Output of a DFT surrogate

1. orthorhombic LiLa₄CoO₈ in Cmmm: ML-r2SCAN+U shear modulus 79 GPa
2. monoclinic Gd₂ZrO₅ in C2: ML-r²SCAN shear modulus 55 GPa
3. tetragonal NF₄La₈(PF₄)I₁₀ in P4̄: ML-r2SCAN+rVV10 shear modulus 19.8 GPa
4. Cu27Tl2Ge24Sb4 in C2/m: ML-r²SCAN shear modulus 31.7 GPa